Estimates for ideal, clean interfaces

ML-r²SCAN+rVV10 run on Nb2C(100) [Pnma] on FeAs2(001) [Pnnm] (remark: this method failed a lab check: work of separation) finished: ideal work of separation (W_sep) = 3.22 J m⁻²
ML-r²SCAN+rVV10 run on Mo2B(101) [I4/mcm] on PdHg(110) [P4/mmm] finished: ideal work of separation (W_sep) = 2.91 J m⁻²
ML-r²SCAN+rVV10 run on ScF3(100) [Pm-3m] on BaSnO3(110) [Pm-3m] finished: ideal work of separation (W_sep) = 2.04 J m⁻²
ML-r²SCAN+rVV10 run on Fm-3m Rh2P(100) on P6/mmm TaB2(0001) finished: ideal work of separation (W_sep) = 6.09 J m⁻²
ML-r²SCAN+rVV10 run on Fm-3m ScS(100) on Pm-3m AuZn(100) finished: ideal work of separation (W_sep) = 1.64 J m⁻²
ML-r²SCAN+rVV10 run on AlNbO4(20-1) [C2/m] on BP(110) [F-43m] finished: ideal work of separation (W_sep) = 0.56 J m⁻²
ML-r²SCAN+rVV10 run on PbWO4(101) with a Pb(111) overlayer (remark: this method failed a lab check: a work of adhesion's change between two substrates) finished: separation work = 0.39 J m⁻²
ML-r²SCAN+rVV10 run on Cu(111) [Fm-3m] on Sr(0001) [P6_3/mmc] finished: ideal work of separation (W_sep) = 2.07 J m⁻²